Approximate values from a learned model for real and hypothetical materials

Q: What does ML-HSE give for Tl2UBr6 (P-1, triclinic)?
A: The estimated band gap is 2.91 eV.

Task: estimate the ML-r²SCAN result for Zr solute in Au at 750 K.
Answer: free energy of segregation to grain boundaries -0.18 eV

Q: What does ML-GGA-PBEsol give for the (112) surface of Mg6AgGa (I4/mmm)?
A: The work function is 3.83 eV.

Task: estimate the ML-r2SCAN with HSE06 band edges result for N-terminated diamond(111) with a TiP overlayer (remark: this method failed a lab check).
Answer: electron barrier 1.43 eV

Q: What does ML-r2SCAN+rVV10 give for Pm-3m VRh3(110) on Pna21 MgSiN2(010) (remark: this method failed a lab check)?
A: The work of separation is 2.68 J/m².

Task: estimate the ML-r2SCAN+rVV10 result for ML WS2 contacted by Y(10-10).
Answer: unrelaxed work of separation 1.78 J/m²

Task: estimate the ML-HSE06 with spin–orbit coupling result for the AlxGa1−xP (x = 0.25)–AlAs1−xSbx (x = 0.125) heterointerface, (001) orientation, at the in-plane lattice constant of In0.0625Ga0.9375P (remark: this method failed a lab check).
Answer: hole barrier from the first layer into the second -0.56 eV

Q: What does ML-r²SCAN give for Rb2CdGe (Cmcm, orthorhombic)?
A: The energy of formation is -0.17 eV per atom.

Q: What does ML-r²SCAN give for H solute in Ag at 700 K?
A: The free energy of segregation to grain boundaries is 0.01 eV.

Task: estimate the ML-r²SCAN result for a neutral N vacancy (V_N) in Zr5NbN6 (C2/m, monoclinic) (N-rich).
Answer: defect formation energy 2.87 eV

Q: What does ML-r2SCAN+rVV10 give for monolayer arsenene on Cd(0001)?
A: The unrelaxed work of separation is 0.44 J/m².

Task: estimate the ML-r²SCAN result for the (11-20) surface of Rh5Ge (P-3m1).
Answer: work function 4.83 eV

Task: estimate the ML-r2SCAN+U result for Sr6MgCo2WO14 (P4/n).
Answer: estimated band gap 0.61 eV

Q: What does ML-r²SCAN give for Al<sub>2</sub>O<sub>3</sub>-In<sub>2</sub>O<sub>3</sub>-SnO<sub>2</sub> glass (31.9 mol% SnO<sub>2</sub> and 22.7 mol% In<sub>2</sub>O<sub>3</sub>, balance Al<sub>2</sub>O<sub>3</sub>) (remark: a learned potential made the glass)?
A: The static dielectric constant is 11.8.

Q: What does ML-r2SCAN+rVV10 give for a (100) slab of K3BiS3 (P213, cubic)?
A: The ionization potential is 4.34 eV.

Task: estimate the ML-r²SCAN result for KAlCr2O8 (C2/m, monoclinic).
Answer: shear modulus 27.6 GPa

Q: What does ML-r2SCAN+D3 give for amorphous Ge14Sb10S76 (remark: a learned potential made the glass)?
A: The formation energy is -0.13 eV/atom.

Q: What does ML-r²SCAN give for a dilute Ti dopant in Nb (P63/mmc, hexagonal)?
A: The heat of solution from its element is 0.02 eV.

Q: What does ML-r²SCAN give for Ba12Si3Ge9Pd4 (P-6m2, hexagonal)?
A: The shear modulus is 21.3 GPa.

Task: estimate the ML-r2SCAN+rVV10 result for K4Rb2Ti3In3O15 (P1, triclinic).
Answer: energy of formation -2.26 eV per atom

Task: estimate the ML-r²SCAN result for amorphous Se-Sb-Si-Ag (11 at.% Sb, 9 at.% Si and 3 at.% Ag, balance Se) (remark: a learned potential made the glass).
Answer: static dielectric constant 12.6

Task: estimate the ML-r2SCAN+rVV10 result for the (001) surface of SrRhGe (P4/nmm).
Answer: surface energy 0.38 J/m²

Q: What does ML-r²SCAN give for Ti5MoIn2 (I4/mmm, tetragonal)?
A: The plasma frequency is 2.31 eV.

Task: estimate the ML-r²SCAN result for Ba9Ca3Si8Ni4 (P63/mcm, hexagonal).
Answer: bulk modulus 36.5 GPa